All values below are estimates from a machine-learned model of what the named method would give, not calculations or measurements. Some random noise has been added.

Question: For a magnesium substitutional on indium adjacent to a hydrogen substitutional on arsenic (Mg<sub>In</sub>–H<sub>As</sub>) in CuAu-I ordered In<sub>0.5</sub>Ga<sub>0.5</sub>As (an ordered alloy), what is the association energy (neutral defects, energy cost of separating the pair) in surrogate DFT-HSE06? Answer: 0.7 eV.
With the surrogate DFT-r2SCAN functional, the work of adhesion (energy per area to part the interface into relaxed surfaces, leaving the impurity where the energy is lower) for a film of Ir(111) on Ru-ended RuSi(111) with a sheet density of 1.4e15 S atoms per cm² at the interface (remark: not checked against measurements) works out to 1.7 J/m2.
Result for diamond-cubic germanium (Fd-3m) containing an extra Fe atom between lattice sites attached to the S3V complex, surrogate DFT-HSE06 level, interstitial trapping energy (energy before capture minus energy after, neutral charge states throughout): 2.71 eV.
For a single W interstitial held at a single Sn4V defect in Si, the neutral-interstitial binding energy at the surrogate DFT-HSE06 level of theory is about 2.1 eV.
For a system consisting of Sb(0001) on C54-type TiSi₂(111) with B impurities at 8.0e14 cm⁻² trapped beneath the film (remark: this method has passed no lab check, and failed one on pairs that react), the surrogate r2SCAN+rVV10 relaxed work of separation is about 0.7 J/m2.
Turning to the P_Ge substitutional defect at the interface of Ge(100) with an overlayer of FeGe (remark: an idealized interface), the surrogate DFT-r2SCAN dopant segregation energy amounts to -2.0 eV.
The relaxed separation energy per unit area that surrogate DFT-r2SCAN assigns to the interface between RuAl(110) and Mo₂C(111) containing 8.2 atoms of H per square nanometre (remark: not checked against measurements) is 2.2 J/m2.
Within the surrogate DFT-HSE06 approximation, the binding energy (positive if they attract) (between neutral defects) for a Re-on-Al substitution adjacent to a missing Al atom in wurtzite aluminum nitride takes the value 3.0 eV.
The surrogate DFT-HSE06 number for the interstitial trapping energy of the defect in diamond cubic Si (Fd-3m) made by adding the Cu_i defect to a monovacancy with four Ga substituted in its first shell (remark: all defects neutral) is 2.3 eV.
The table lists the surrogate DFT-r2SCAN interfacial segregation energy for an interstitial S atom at the junction of Re (hcp) and Si(111) (remark: an idealized interface) as -1.8 eV.
For Ag on Sn's site next to H on O's site in rutile SnO2 (P42/mnm), the E_bind (neutral pair from neutral constituents, positive if bound) at the surrogate DFT-HSE06 level of theory is 1.6 eV.
The value we adopt for the surrogate r2SCAN+rVV10 work of separation of the interface between In(101) and NbSi₂(0001) containing a sheet density of 1.0e15 F atoms per cm² (remark: this method has passed no lab check, and failed one on pairs that react) is 1.0 J/m2.
Here the complex binding energy for neutral pair from neutral constituents (positive if bound) for a pair made of a Sn dopant on a Ge site and a S interstitial (Sn_Ge–S_i) in zinc-blende Si0.5Ge0.5 (an ordered alloy) is given by surrogate DFT-HSE06 as 0.1 eV.
When Sb(0001) on Pd₂Si(112̄1) with an amount of F equivalent to 1.43 ML between them (remark: not checked against measurements) is treated with surrogate DFT-r2SCAN, the relaxed work of separation (cost per unit area of detaching the film, with the impurity on the more favourable face) is 0.04 J/m2.
If surrogate DFT-r2SCAN is used for an interstitial Sc atom at the interface that SiGe(100) forms with Sr₅Si₃ (remark: an idealized interface), the resulting segregation energy (best interface site versus semiconductor bulk, negative values favour pile-up) is about -1.8 eV.
Note that the surrogate r2SCAN+rVV10 relaxed separation work for an overlayer of K(110) on PtSi(210) with Ti at a coverage of 1 ML at the buried interface (remark: this method has passed no lab check, and failed one on pairs that react) is 0.93 J/m2.
The surrogate DFT-HSE06 pair binding energy (neutral defects, > 0 is attractive) for Ca replacing Ge neighboring Mg replacing Ge in zincblende SiGe (F-43m, an ordered alloy) is 1.6 eV.
